Neither calculated nor measured, every value below is a machine-learned model's estimate of what the named method would find. Some random noise has been added.

Question: For an interstitial Au atom with the Ru interstitial as its nearest neighbour in Ge, what is the neutral binding energy (referenced to the two isolated neutral defects, positive if pairing is favoured) in ML-predicted HSE06? Answer: 1.5 eV.
The ML-predicted HSE06 defect-pair binding energy (all species neutral, positive for attraction) for germanium containing a single Ru interstitial and the C interstitial as nearest neighbours is 1.6 eV.
The entry for a vacancy with two As and two Te on neighbouring lattice sites in germanium records the ML-predicted HSE06 total complex binding energy (summed formation energies of the neutral constituents minus that of the neutral cluster) as 7.8 eV.
For reference, the ML-predicted HSE06 pairing energy (isolated neutral defects minus neutral pair, positive if bound) for substitutional Pd and an interstitial Pd atom side by side in Si (Fd-3m) is 1.8 eV.
According to ML-predicted HSE06, the sequential binding energy (energy with which the preformed neutral cluster holds one further neutral interstitial) for an extra B atom between lattice sites bound to a cluster of three Te substituted next to a vacancy in Si equals 1.7 eV.
Note on the BiIn2V cluster in Si (remark: all defects neutral): total vacancy-dopant binding energy with ML-predicted HSE06 is 5.1 eV.
ML-predicted HSE06 predicts the defect-pair binding energy for a defect pair in SiGe, ordered as zinc blende (the real alloy is random) with interstitial Al next to Li substituting for Si (remark: all defects neutral) to be 2.97 eV.
For SiGe containing Pt substituting for Ge and the Be_Ge substitutional defect as nearest neighbours, the pairing energy (isolated neutral defects minus neutral pair, positive if bound) expected from ML-predicted HSE06 is 0.2 eV.
For the defect formed when an empty Ge lattice site captures an extra W atom between lattice sites in Ge (remark: all defects neutral), the ML-predicted HSE06 pairwise binding energy is about 2.9 eV.
ML-predicted HSE06 predicts the binding energy for Nb occupying one Si site immediately neighbouring Y substituting for Ge in SiGe, ordered as zinc blende (the real alloy is random) (remark: all defects neutral) to be about 3.9 eV.
ML-predicted HSE06 binding energy for Ti on the Si sublattice immediately neighbouring Mn at a site normally held by Si in Si (remark: all defects neutral): 1.2 eV.
According to ML-predicted HSE06, the pair binding energy for a single S atom replacing Si adjacent to a single S atom replacing Si in SiGe (remark: all defects neutral) equals about 1.0 eV.
The entry for the Zr interstitial attached to a vacancy with four Sb on neighbouring lattice sites in germanium (remark: all defects neutral) records the ML-predicted HSE06 interstitial trapping energy as 1.7 eV.
Property: interstitial trapping energy (energy before capture minus energy after, neutral charge states throughout); system: the Mo interstitial attached to the dopant-decorated vacancy Sn2V in Si; ML-predicted HSE06 value: 2.52 eV.
